These calculated values have been blurred a little, so none is exact

Compound	Symmetry	System	Method	Remark	Result
monoclinic ZrO2	P21/c	Al on Zr's site next to N on O's site	approximate HSE06	-	binding energy (positive if they attract) (Al_Zr(-1) + N_O(+4) → Al_Zr–N_O(+3)) 3.09 eV
monoclinic HfO₂	P2₁/c, monoclinic	In_Hf-Al_Hf complex	approximate HSE06	the host may rearrange around Al_Hf–In_Hf(+1); a lower state of Al_Hf–In_Hf(+1) may be missing; the host may rearrange around Al_Hf–In_Hf(0)	transition level above valence band (+1/0) 0.15 eV
4H-SiC	P6₃mc, hexagonal	S_C-Ga_Si complex	approximate HSE06	-	transition level above valence band (+1/0) 2.82 eV